Values estimated by a neural network for possibly hypothetical materials (not simulated directly):

## Cd₄BeSe₅ (space group I-4, tetragonal), carriers: electrons
ML-HSE06 with spin-orbit coupling where it matters, over all directions results
m_e*: 0.147 m0

## Rb₂As₄S₇ (space group P-1, triclinic)
ML-r2SCAN+rVV10 results
m_e*: 1.09 m0

## NaBiTe₂ (space group R-3m, rhombohedral)
ML-r2SCAN+rVV10 results
m_e*: 0.190 m0

## Ca₂MgCo₃P₃O₁₅ (space group P-1, triclinic)
ML-r2SCAN+U results
m_e*: 25.8 m0

## Pu₃Zr₂As₃S₁₆ (space group P1, triclinic)
ML-r2SCAN+rVV10 results
m_e*: 13.6 m0

## CaBe₈N₆ (space group C2/m, monoclinic)
ML-DFT-r2SCAN results
m_e*: 0.62 m0

## SrLiScPbF₁₀ (space group P2₁, monoclinic)
ML-DFT-r2SCAN results
m_e*: 1.44 m0

## CuGaCrO₆ (space group P4₂nm, tetragonal)
ML-DFT-r2SCAN results
m_e*: 3.0 m0

## K₃InSe₃ (space group I-4, tetragonal)
ML-r2SCAN+rVV10 results
m_e*: 0.32 m0

## Mg2GaNbO6 (space group P-6)
ML-DFT-r2SCAN results
m_e*: 1.38 m0

## C₁₃H₁₃N₃O₃ (space group P-1, triclinic)
ML-DFT-r2SCAN results
m_e*: 7.3 m0

## SrCdInCl₅ (space group C2/c, monoclinic)
ML-r2SCAN+rVV10 results
m_e*: 0.96 m0

## C₆H₁₆Br₂N₂O₃ (space group P2₁, monoclinic)
ML-r2SCAN+rVV10 results
m_e*: 4.3 m0

## SrSnCl₄ (space group P2₁/c, monoclinic)
ML-r2SCAN+rVV10 results
m_e*: 0.90 m0

## Lu₂Ti₄O₁₁ (space group C2/c, monoclinic)
ML-DFT-r2SCAN results
m_e*: 6.5 m0

## RbPuP₂S₇ (space group P2₁/c, monoclinic)
ML-DFT-r2SCAN results
m_e*: 28 m0

## Ho(NO₃)₃ (space group P2₁/c, monoclinic)
ML-r2SCAN+rVV10 results
m_e*: 3.8 m0

## SeMnGe₂O₆ (space group R3, rhombohedral)
ML-r2SCAN+U results
m_e*: 0.81 m0

## AgTl₂V₃F₁₂ (space group P1, triclinic)
ML-r2SCAN+U results
m_e*: 17.9 m0

## Nd₂OsO₅ (space group I4/m, tetragonal)
ML-DFT-r2SCAN results
m_e*: 2.8 m0

## Cu₂CdSi₂P₄ (space group I-4, tetragonal)
ML-r2SCAN+rVV10 results
m_e*: 0.36 m0

## CrMnSeO6 (space group P42nm)
ML-r2SCAN+U results
m_e*: 1.15 m0

## Sr₃Ca₃Be₄O₁₀ (space group Aea2, orthorhombic)
ML-DFT-r2SCAN results
m_e*: 0.61 m0

## C₈H₂₀SnCuTi₅N (space group P-1, triclinic)
ML-r2SCAN+rVV10 results
m_e*: 8.3 m0

## BaScAgTeSe₂ (space group Cmcm, orthorhombic)
ML-r2SCAN+rVV10 results
m_e*: 0.91 m0

## In3P2H3Se8 (space group R3)
ML-r2SCAN+rVV10 results
m_e*: 0.42 m0

## CuGaBrCl₃ (space group P1, triclinic)
ML-r2SCAN+rVV10 results
m_e*: 0.46 m0

## C₈H₁₈N₁₀O₂ (space group P-1, triclinic)
ML-r2SCAN+rVV10 results
m_e*: 5.6 m0

## gillespite-type BaCrSi₄O₁₀
ML-r2SCAN+U results
m_e*: 0.63 m0

## PaAlTlCrO₈ (space group C2, monoclinic)
ML-DFT-r2SCAN results
m_e*: 3.9 m0

## Al₂VTe₄ (space group Cmmm, orthorhombic)
ML-DFT-r2SCAN results
m_e*: 0.57 m0

## GaSnSbO₆ (space group Pnc2, orthorhombic)
ML-DFT-r2SCAN results
m_e*: 0.233 m0